1. La2Al2ZnInAu5 (P-6m2, hexagonal): ML-hybrid DFT (HSE06) estimated band gap 0.00 eV
2. Tl3Ce2ScS6 (C2/m, monoclinic): ML-r2SCAN+rVV10 mean electron effective mass 3.7 m_e
3. Fe7NiN2 (P4/mmm, tetragonal), neutral Fe vacancy, Fe-rich: ML-DFT (r2SCAN) formation energy 0.90 eV
4. HgW2Se2S2 (R-3m), Hg vacancy: ML-hybrid DFT (HSE06) (remark: further charges may be stable) transition level above valence band (0/-1) 0.24 eV
5. Be-doped Al at 750 K: ML-DFT (r2SCAN) free energy of segregation to grain boundaries -0.37 eV
6. La2AcWO6Cl3 (P21/m, monoclinic): ML-r2SCAN+rVV10 hole mass 2.74 m_e
7. SbAsSe4 (P-3m1, trigonal): ML-DFT (r2SCAN) bulk modulus 25.5 GPa
8. amorphous P31Ge30Se20Te19: ML-r2SCAN+rVV10 (remark: a learned potential made the glass) formation energy 0.05 eV/atom
9. Ag (Fm-3m), dilute Mn solute: ML-DFT (r2SCAN) heat of solution from its element 0.21 eV
10. C3H5N2NaO4S (P21/c, monoclinic): ML-r2SCAN+rVV10 hole mass 12.6 m_e
11. Ti (P63/mmc, hexagonal), single copper impurity atom: ML-DFT (r2SCAN) heat of solution from its element 0.38 eV
12. film of largely disordered Bi on a-ZrO2: ML-DFT (r2SCAN) (remark: a learned potential made the glass) unrelaxed work of separation 0.22 J/m²